Learned estimates of DFT results for known or invented materials (not simulated directly)

[ML-r2SCAN with HSE06 band edges] Pb4HfTi3O12 [I4mm, #107], Ti vacancy (remark: further charges may be stable): ε(1+/0) − Ev = 0.23 eV
[ML-r2SCAN+rVV10] SnSc2ZrS6 [C2/m, #12], neutral S vacancy, in the sulfur-rich limit: defect formation energy = 3.71 eV
[ML-HSE06 + SOC] interface of Al0.75Ga0.25As0.3125Sb0.6875 with In0.9375Ga0.0625As0.5P0.5 grown on InSb(110) (remark: this method failed a lab check): ΔEv (Al0.75Ga0.25As0.3125Sb0.6875 relative to In0.9375Ga0.0625As0.5P0.5) = 0.18 eV
[ML-r²SCAN] K5Ga3SnP7 [P21/c]: predicted VBM–CBM gap = 1.34 eV
[ML-DD-r2SCANH with spin-orbit coupling] BaRa7Ta4O18 [P2/c, #13]: predicted VBM–CBM gap = 6.02 eV
[ML-r2SCAN+U and HSE06] Y2NbAl4O11 [P21/c]: ε(0) = 13.5
[ML-HSE] amorphous Si0.86Y0.07Al0.07OxNy (N/(N+O) = 0.36) (remark: a learned potential made the glass): predicted energy gap including band tails = 4.56 eV
[ML-r²SCAN] CoV2O3(PO4)2 [C2/c, #15], 300 K: lattice thermal conductivity without isotope scattering = 3.4 W/m-K
[ML-r²SCAN] Sr3Mn2Ga3Ge2As4Pd [P-1, #2]: formation energy per atom = -0.69 eV atom⁻¹
[ML-HSE06 + SOC] interface of InGaAs (In content 18.75%) with GaAsSb (Sb content 18.75%) grown on In0.3125Ga0.6875As(110) (remark: this method failed a lab check): ΔEc (GaAs0.8125Sb0.1875 relative to In0.1875Ga0.8125As) = 0.16 eV
[ML-r2SCAN+rVV10] Cs2BaBr3Cl [Immm, #71]: conduction-band effective mass = 0.44 m₀
[ML-r2SCAN with HSE06 band edges] orthorhombic Ag8SiS6, Ag vacancy (remark: further charges may be stable): acceptor ionization energy (0/1-) = 0.07 eV
[an ML model of a dielectric-dependent hybrid + SOC] interface of SrHf0.75Sn0.25O3 with Ba0.5Pb0.5SnO3 grown on KTaO3(001) (remark: this method failed a lab check): ΔEc (Ba0.5Pb0.5SnO3 relative to SrHf0.75Sn0.25O3) = -2.87 eV
[ML-r2SCAN+rVV10] BiO2 [C2/m, #12]: mh = 2.28 m₀
[ML-r²SCAN] Y3MnO7 [P21/m, #11]: conduction-band effective mass = 4.2 m₀
[ML-r²SCAN] BaNi2S3 [P41212, #92]: bulk modulus B = 56 GPa
[ML-HSE] Sr5Ge7 [P-62m, #189]: predicted VBM–CBM gap = 0.00 eV
[ML-HSE06 + SOC] interface of AlGaAs (Al content 12.5%) with Ge grown on InAs(001) (remark: this method failed a lab check): ΔEv (Al0.125Ga0.875As relative to Ge) = -0.49 eV
[ML-r2SCAN+rVV10 with HSE06 band edges] film of cubic YMg(100) on trigonal CaMg2Bi2(0001) (remark: this method failed a lab check): Ec − EF at the interface = 0.24 eV
[ML-r2SCAN with HSE06's shift] amorphous La86Mg14 oxide (remark: a learned potential made the glass; this method failed a lab check): predicted Tauc bandgap Eg = 4.88 eV
[ML-r2SCAN+rVV10] amorphous Ge12Se51Te37 (remark: a learned potential made the glass): density = 4.88 g/cm3
[ML-r2SCAN+rVV10] ZrMnTe4 [C2/m, #12]: unscreened plasma frequency = 2.90 eV
[ML-r2SCAN with HSE06 band edges] MgSc2ZrO6 [R3, #146], Mg-on-Sc antisite, under the most favorable growth conditions for the defect (remark: further charges may be stable): ΔHf (EF = E_VBM + Eg/2) = -0.41 eV
[ML-r²SCAN] AgGa3Al2 [R3m, #160]: unscreened plasma frequency = 8.57 eV
[ML-HSE] LaZnGa2AlP4O [P63mc, #186]: high-frequency relative permittivity = 8.1
[ML-r²SCAN] PbCa2V2O8 [R-3m, #166]: mh = 2.60 m₀
[ML-r²SCAN] V3Ni5Rh6 [I41/a], (001) surface: surface energy σ = 2.50 J m-2
[ML-r2SCAN+rVV10] Mg(0001) in contact with Re-terminated ReB2(0001) (remark: this method failed a lab check): work of separation W_sep = 2.75 J m-2
[ML-r2SCAN with HSE06's shift] amorphous Si0.62Zr0.29Sr0.09O1.91 (remark: a learned potential made the glass; this method failed a lab check): predicted Tauc bandgap Eg = 5.85 eV
[ML-r2SCAN with HSE06 band edges] TaVO5 [P21/c, #14], F on the O site, under the most favorable growth conditions for the defect (remark: further charges may be stable): ΔHf (EF = E_VBM + Eg/2) = -0.91 eV
[ML-r²SCAN] ScPt on H-terminated diamond(110): interfacial energy = 0.38 J m-2
[ML-r²SCAN] TlCuZn10S12 [P3, #143]: ε∞ (r2SCAN) = 6.43